Values estimated by a neural network for materials that may not exist (not calculations).

Dy₆Sn₂As in No. 189 by ML-DFT (r2SCAN) -> density 8.8 g/cm³
Cs₃GeF₅ in No. 140 by ML-DFT (r2SCAN) -> hole density of states mass 3.8 m_e
Y₄CoAu₃Pb₄ in No. 215 by ML-DFT (r2SCAN) -> interband ε2 (1.25 eV) 24
Y2Be3Bi2Mo2N6 in P42/mmc by ML-DFT-PBEsol -> lead of parallel spins over the best other order -2 meV per magnetic atom
Na2TlBiCl6 in P21/c by ML-r²SCAN+rVV10 shifted to the HSE06 gap -> estimated onset above band gap 0.12 eV
NdMg₂ (111)/HfSe₂ (0001) interface by ML-r²SCAN+rVV10 with HSE06 band edges (remark: this method failed a lab check; 4f levels left out) -> hole barrier 0.8 eV
La₃Al₄ in No. 71 by ML-DFT (r2SCAN) -> hydrostatic bulk modulus 50 GPa
BaTa2N4 in Cmcm by ML-DFT (r2SCAN) -> electron density of states mass 0.7 m_e